The numbers that follow are not calculations or measurements: all are machine-learned estimates of what the specified method would give. Some random noise has been added.

ML-estimated HSE06 pairing energy (isolated neutral defects minus neutral pair, positive if bound) for the Cd-on-Si substitution with one Ta atom in place of a host Si atom as its nearest neighbour in silicon: about 1.4 eV.
The value we adopt for the ML-estimated r2SCAN+rVV10 work of separation (relaxed separated slabs minus the joined interface, per unit area, with the impurity on its preferred side) of W(110) deposited over 4.9 atoms of S per square nanometre on SrO-ended cubic perovskite-type SrTiO3(001) (remark: this method failed a lab check: a work of adhesion's change between two substrates) is 0.7 J/m2.
The ML-estimated HSE06 value of the neutral binding energy (referenced to the two isolated neutral defects, positive if pairing is favoured) for an adsorbed Li atom next to the C-on-Se substitution in monolayer MoSe2 is 1.8 eV.
ML-estimated r2SCAN predicts the segregation energy per atom (most stable interface position minus a position inside the semiconductor) for an extra Ag atom between lattice sites at the Si(001) face beneath a layer of La5Si3 (relaxed from COD 1531377) (remark: an idealized interface) to be about -2.2 eV.
Applied to Ca(111) on Al-ended V2AlC(0001) (211 MAX structure) with 9.6e14 F atoms per square centimetre between them (remark: not checked against measurements), ML-estimated r2SCAN gives the relaxed adhesion energy (work per area to split the interface, minimized over which surface keeps the impurity) as 1.29 J/m2.
With exchange and correlation described by ML-estimated HSE06, the pair stabilization energy (energy saved by combining two neutral defects into a neutral complex) for Fe substituting for Ge and one Zn atom in an interstitial position on neighbouring sites in Ge is 2.4 eV.
Going by ML-estimated r2SCAN, the relaxed work of separation (impurity left on the energetically preferred surface) for an interface holding a sheet density of 5.6e14 F atoms per cm² between CoAl(110) and TiSi2(111) (C54 structure) (remark: not checked against measurements) should be 1.6 J/m2.
For interstitial Zr held at a vacancy whose nearest neighbours include four Se in Ge (remark: all defects neutral), we find the ML-estimated HSE06 interstitial trapping energy to be about 2.4 eV.
Within ML-estimated HSE06, the defect binding energy (pair and separate parts all uncharged, positive means bound) for the 1NN complex of Y occupying one Si site with the Se_Si substitutional defect in silicon comes to 2.2 eV.
Density functional theory with ML-estimated HSE06 puts the neutral-pair binding energy (positive when the pair is more stable than its separate neutral parts) for an extra Pd atom between lattice sites in the first coordination shell of the Ta interstitial in fluorite CeO2 at about 1.10 eV.
ML-estimated HSE06 puts the pair binding strength (energy by which the neutral pair lies below its separate neutral constituents) for La on the Si sublattice paired with the Nb_i defect at nearest-neighbour distance in SiGe, ordered as zinc blende (the real alloy is random) at about 1.85 eV.
The ML-estimated HSE06 prediction for the binding energy of the added interstitial of silicon containing a single Ru interstitial attached to a vacancy decorated with two N on adjacent substitutional sites (remark: all defects neutral) is 2.7 eV.
Property: segregation energy per dopant atom; system: interstitial Pd at the Ge(001) face beneath a layer of C49-TiSi2 (remark: an idealized interface); ML-estimated r2SCAN value: about -2.1 eV.
In ML-estimated r2SCAN, the interface segregation energy associated with the amorphous Mg0.8Al0.2O1.1/Si(001) interface with S at an interstitial site (remark: an idealized interface; a learned potential made the glass) is -2.60 eV.
Next is the nearest-neighbour pair of Sc at a site normally held by Si and O on the Si sublattice in SiGe, where ML-estimated HSE06 puts the defect binding energy (pair and separate parts all uncharged, positive means bound) at 2.15 eV.
Modelling a single Pd interstitial bound to a vacancy with two Si on neighbouring lattice sites in germanium with ML-estimated HSE06, one finds that the interstitial detachment energy (cost of moving the added interstitial far from the cluster, all species neutral) is 3.9 eV.
In this work, the interfacial work of separation for a layer of In(101) on a substrate of TiSi2(010) (C54 structure) with Mg at a dose of 8.6e14 cm^-2 sandwiched between them (remark: not checked against measurements) at the ML-estimated r2SCAN level is about 1.25 J/m².
Entry for the 1NN complex of an interstitial Ti atom with an extra Ru atom between lattice sites in 4H-SiC: ML-estimated HSE06 neutral-pair binding energy = 2.2 eV.
